Properties predicted by machine learning for materials that may not exist (not first-principles results).

We ran ML-r2SCAN+rVV10 on C17H18FeO [P1] and found that its mean electron mass is 8.7 m_e.

When K8GaBSb2N2Cl2 [P321] is calculated with ML-r2SCAN+rVV10, the mean electron mass is 0.41 m_e.

We ran ML-r2SCAN+rVV10 on CuIn2Al2F15 [R-3c] and found that its mean electron mass is 19.1 m_e.

We ran ML-DFT-r2SCAN on Fe3O3F [P-1] and found that its mean electron mass is 9.8 m_e.

We ran ML-r2SCAN+rVV10 on KLaCS4 [P21/m] and found that its mean electron mass is 1.28 m_e.

We ran ML-r2SCAN+rVV10 on Hg3BrCl2F3 [P-6m2] and found that its mean electron mass is 0.32 m_e.

We ran ML-r2SCAN+rVV10 on BaAl2SnS6 (barium aluminum tin sulfide) [C2/c] and found that its mean electron mass is 0.43 m_e.

When ZnGeF4 [Amm2] is calculated with ML-DFT-r2SCAN, the mean electron mass is 0.82 m_e.

We ran ML-DFT-r2SCAN on Li5ZnSiSbS8 [I-4] and found that its mean electron mass is 1.35 m_e.

We ran ML-DFT-r2SCAN on Na3Mg3ZnH10 (sodium magnesium zinc hydride) [Cc] and found that its mean electron mass is 0.90 m_e.

We ran ML-r2SCAN+rVV10 on Na2HfI2Cl4 [C2/m] and found that its mean electron mass is 2.43 m_e.

When Gd2Ni2O5 (gadolinium nickel oxide) [Cmmm] is calculated with ML-DFT-r2SCAN, the mean electron mass is 1.62 m_e.

We ran ML-r2SCAN+rVV10 on C13H19AlF2Te2 [C2/c] and found that its mean electron mass is 3.1 m_e.

We ran ML-DFT-r2SCAN on Ti2Zn6Te4S9 [P21/m] and found that its mean electron mass is 0.88 m_e.

When Mg8P3NCl4 [R-3m] is calculated with ML-r2SCAN+rVV10, the mean electron mass is 0.37 m_e.

When CaAlF5 (calcium aluminum fluoride) [Pmm2] is calculated with ML-DFT-r2SCAN, the mean electron mass is 0.60 m_e.